Machine-learning estimates, not calculations

{"formula": "InGaN2(010) [wurtzite (10-10)]/Cu2WS4(001) interface", "xc": "ML-r²SCAN+rVV10", "work of separation W_sep [J/m^2]": 0.52}
{"formula": "HgI2(001)/RbLaS2(10-14) interface", "xc": "ML-r²SCAN+rVV10", "work of separation W_sep [J/m^2]": 0.34}
{"formula": "Ti4O5(001)/Sr4P2O(001) interface", "xc": "ML-r²SCAN+rVV10", "remark": "this method failed a lab check: work of separation", "work of separation W_sep [J/m^2]": 1.44}
{"formula": "CoSn(0001)/rhombohedral Al2O3(01-12) interface", "xc": "ML-r²SCAN+rVV10", "remark": "this method failed a lab check: work of separation", "work of separation W_sep [J/m^2]": 1.48}
{"formula": "LiGa(111)/OsAl2(001) interface", "xc": "ML-r²SCAN+rVV10", "remark": "this method failed a lab check: work of separation", "work of separation W_sep [J/m^2]": 1.53}
{"formula": "Mg(0001)/SnSe(100) (Pnma) interface", "xc": "ML-r²SCAN+rVV10", "remark": "this method failed a lab check: work of separation", "work of separation W_sep [J/m^2]": 0.52}
{"formula": "Ar(100)/Sr2In2O5(100) interface", "xc": "ML-r²SCAN+rVV10", "work of separation W_sep [J/m^2]": 0.14}
{"formula": "Ti3AlC(100)/SrHg(100) interface", "xc": "ML-r²SCAN+rVV10", "work of separation W_sep [J/m^2]": 1.89}
{"formula": "NbRu(110)/hexagonal GaN(0001)B interface", "xc": "ML-r²SCAN+rVV10", "remark": "this method failed a lab check: work of separation", "work of separation W_sep [J/m^2]": 3.19}
{"formula": "Bi2O2Te(112)/SrZnO2(001) interface", "xc": "ML-r²SCAN+rVV10", "work of separation W_sep [J/m^2]": 1.34}
{"formula": "Cmcm LaRh(111) on I4/mmm TiH2(112)", "xc": "ML-r²SCAN+rVV10", "work of separation W_sep [J/m^2]": 2.21}
{"formula": "NiAl(110)/InGaP2(100) [zincblende (110)] interface", "xc": "ML-r²SCAN+rVV10", "remark": "this method failed a lab check: work of separation", "work of separation W_sep [J/m^2]": 1.63}
{"formula": "Fm-3m Cs2PtCl6(100) on P63mc CdSe(11-20)", "xc": "ML-r²SCAN+rVV10", "work of separation W_sep [J/m^2]": 0.18}
{"formula": "Pmmn TaNi3(001) on P-3m1 Er2O2Se(0001)", "xc": "ML-r²SCAN+rVV10", "remark": "this method failed a lab check: work of separation", "work of separation W_sep [J/m^2]": 1.83}
{"formula": "Nb5N6(0001)/BaCl2(001) interface", "xc": "ML-r²SCAN+rVV10", "remark": "this method failed a lab check: work of separation", "work of separation W_sep [J/m^2]": 0.98}
{"formula": "MoC(10-10)/tetragonal BaTiO3(210) interface", "xc": "ML-r²SCAN+rVV10", "remark": "this method failed a lab check: work of separation", "work of separation W_sep [J/m^2]": 1.64}
{"formula": "TlI(001)/RbNdSe2(10-14) interface", "xc": "ML-r²SCAN+rVV10", "work of separation W_sep [J/m^2]": 0.43}
{"formula": "PtCoO2(01-12)/Sn(101) interface", "xc": "ML-r²SCAN+rVV10", "work of separation W_sep [J/m^2]": 1.67}
{"formula": "YAg(110)/NaO(10-10) interface", "xc": "ML-r²SCAN+rVV10", "remark": "this method failed a lab check: work of separation", "work of separation W_sep [J/m^2]": 3.1}
{"formula": "BaAg5(10-10)/AlO2H(100) interface", "xc": "ML-r²SCAN+rVV10", "remark": "this method failed a lab check: work of separation", "work of separation W_sep [J/m^2]": 0.66}
{"formula": "Fm-3m Li3Sb(100) on F-43m CdTe(100)", "xc": "ML-r²SCAN+rVV10", "work of separation W_sep [J/m^2]": 1.47}
{"formula": "Ag(111) on NbB(111) (CrB structure)", "xc": "ML-r²SCAN+rVV10", "remark": "this method has passed no lab check, and failed one on pairs that react", "work of separation W_sep [J/m^2]": 2.46}
{"formula": "V3S(110)/AlO2H(100) interface", "xc": "ML-r²SCAN+rVV10", "remark": "this method failed a lab check: work of separation", "work of separation W_sep [J/m^2]": 0.79}
{"formula": "P63/mmc Ti(0001) on P-6m2 NbN(10-11)", "xc": "ML-r²SCAN+rVV10", "work of separation W_sep [J/m^2]": 4.24}